{"formula": "C₁₄H₉Br₂N", "sg": "P1̄", "xc": "ML-r²SCAN+rVV10", "hole mass [m_e]": 5.9}
{"formula": "kesterite Ag₂ZnSiSe₄", "case": "carriers: holes", "xc": "ML-HSE06 with spin-orbit coupling where it matters, averaged at 300 K, over all directions", "mean hole mass in HSE06 [mₑ]": 0.89}
{"formula": "TlRhF4", "sg": "C2/c", "xc": "ML-r²SCAN+U", "hole mass [m_e]": 3.19}
{"formula": "NbPO5", "sg": "C2/c", "xc": "ML-DFT-r2SCAN", "hole mass [m_e]": 2.97}
{"formula": "NaZrTbTe₄", "sg": "Imma", "xc": "ML-DFT-r2SCAN", "hole mass [m_e]": 0.46}
{"formula": "K₄Na₂Si₆O₁₅", "sg": "C2/c", "xc": "ML-DFT-r2SCAN", "hole mass [m_e]": 18.0}
{"formula": "Cu(CoF₄)₂", "sg": "C2/m", "xc": "ML-r²SCAN+rVV10", "hole mass [m_e]": 8.9}
{"formula": "Cs₆Rb₆Cu₃Ni₅H₂₈", "sg": "P3̄", "xc": "ML-DFT-r2SCAN", "hole mass [m_e]": 12.8}
{"formula": "Li2NpUN4", "sg": "P2", "xc": "ML-DFT-r2SCAN", "hole mass [m_e]": 7.0}
{"formula": "ZnSiP₂", "sg": "I4̄2d", "xc": "ML-HSE06 with spin-orbit coupling where it matters, averaged at 300 K, over all directions", "mean hole mass in HSE06 [mₑ]": 0.46}
{"formula": "C₄H₇N₅O₂", "sg": "P2₁/c", "xc": "ML-r²SCAN+rVV10", "hole mass [m_e]": 7.8}
{"formula": "Ge₂VI₆", "sg": "C2/m", "xc": "ML-r²SCAN+U+rVV10", "hole mass [m_e]": 1.86}
{"formula": "Hg3Ga2S6", "sg": "R3", "xc": "ML-r²SCAN+rVV10", "hole mass [m_e]": 1.23}
{"formula": "Sc2GeS5", "sg": "Pmm2", "xc": "ML-r²SCAN+rVV10", "hole mass [m_e]": 0.88}
{"formula": "Ca2PdO4", "sg": "Pbam", "xc": "ML-DFT-r2SCAN", "hole mass [m_e]": 2.08}
{"formula": "HoSnF₅", "sg": "Immm", "xc": "ML-DFT-r2SCAN", "hole mass [m_e]": 1.44}
{"formula": "BiScSe3", "sg": "P21/m", "xc": "ML-r²SCAN+rVV10", "hole mass [m_e]": 0.66}
{"formula": "GaSbO₃", "sg": "Cc", "xc": "ML-DFT-r2SCAN", "hole mass [m_e]": 2.53}
{"formula": "Sr2Bi2Se5", "sg": "P-3m1", "xc": "ML-r²SCAN, averaged at 300 K, over all directions", "mean hole mass [mₑ]": 0.78}
{"formula": "C₁₆H₁₄F₆N₄O₆S₂Te₂", "sg": "P1̄", "xc": "ML-r²SCAN+rVV10", "hole mass [m_e]": 5.1}
{"formula": "TiTeO₄", "sg": "Imma", "xc": "ML-r²SCAN+rVV10", "hole mass [m_e]": 1.29}
{"formula": "SrIn₂SnCl₆", "sg": "R3", "xc": "ML-r²SCAN+rVV10", "hole mass [m_e]": 2.68}
{"formula": "Hf₃TaV₄Se₁₂", "sg": "P1", "xc": "ML-DFT-r2SCAN", "hole mass [m_e]": 3.6}
{"formula": "Cs₂TiMnTe₂Se₂", "sg": "P3̄m1", "xc": "ML-r²SCAN+rVV10", "hole mass [m_e]": 0.92}